At the ML-r2SCAN level, rhombohedral Sc-Zn-In-Sn compound Sc₆Zn₄In₂Sn (space group No. 161) shows a plasma frequency of 2.5 eV.
According to ML-r2SCAN, Y4Ag3Ga (space group P-1) has a plasma frequency of 2.5 eV.
According to ML-r2SCAN, tetragonal La-Au-Ag-Zn compound La₂Au₃AgZn₄ (space group No. 115) has a plasma frequency of 4.5 eV.
At the ML-r2SCAN level, orthorhombic Zr₄Nb₆Al₅Ni₂Pd₃ (space group No. 25) shows a plasma frequency of 2.3 eV.
At the ML-r2SCAN level, cubic Ca₂AlFe₆SiRh₂ (space group No. 215) shows a plasma frequency of 2.6 eV.
At the ML-r2SCAN level, rhombohedral Ba-Au-Zn compound BaAuZn₂ (space group No. 160) shows a plasma frequency of 5.0 eV.
At the ML-r2SCAN level, tetragonal Zr-Nb-Zn compound Zr₃Nb₄Zn₂ (space group No. 139) shows a plasma frequency of 4.2 eV.
At the ML-r2SCAN level, orthorhombic Ba-Ca-Pt-Ga compound BaCaPt₂Ga₂ (space group No. 55) shows a plasma frequency of 3.5 eV.
According to ML-r2SCAN, orthorhombic Y-Au-Al compound Y₄Au₃Al (space group No. 25) has a plasma frequency of 3.1 eV.
At the ML-r2SCAN level, rhombohedral La-U-Ta-Ag compound LaU₃Ta₉Ag (space group No. 166) shows a plasma frequency of 2.5 eV.
According to ML-r2SCAN, La6Mn3S14 (space group P3) has a plasma frequency of 0.5 eV.
At the ML-r2SCAN level, Ir8Te (space group I4/mmm) shows a plasma frequency of 4.7 eV.
According to ML-r2SCAN, orthorhombic Y-Mg-In-Sn compound YMgInSn (space group No. 47) has a plasma frequency of 5.9 eV.
According to ML-r2SCAN, monoclinic strontium lutetium zirconium nitride (SrLu₃Zr₈N₁₂) (space group No. 10) has a plasma frequency of 4.9 eV.
According to ML-r2SCAN, cubic Hf-Al-Ir-Pt compound HfAl₂IrPt₈ (space group No. 216) has a plasma frequency of 3.5 eV.
At the ML-r2SCAN level, tetragonal Sr₂FeBi₂Mo₆Ir (space group No. 119) shows a plasma energy in r2SCAN of 2.6 eV.
At the ML-r2SCAN level, NbAl10 (space group Fd-3m) shows a plasma frequency of 3.1 eV.
According to ML-r2SCAN, hexagonal Hf₂GeN (space group No. 194) has a plasma energy in r2SCAN of 5.7 eV.
According to ML-r2SCAN, Hf5RuRh4 (space group P4/mmm) has a plasma frequency of 5.3 eV.
At the ML-r2SCAN level, CaScPt10 (space group Pmmm) shows a plasma frequency of 5.1 eV.
According to ML-r2SCAN, GaSn2Mg3 (space group P6/mmm) has a plasma energy in r2SCAN of 7.8 eV.
According to ML-r2SCAN, ErIrZn (space group Pnma) has a plasma frequency of 3.9 eV.
According to ML-r2SCAN, orthorhombic La₁₆Zn₇InAg₈Pt₈ (space group No. 69) has a plasma frequency of 2.3 eV.
According to ML-r2SCAN, rhombohedral Sc-Mg-Cu compound ScMg₂Cu₉ (space group No. 166) has a plasma frequency of 5.1 eV.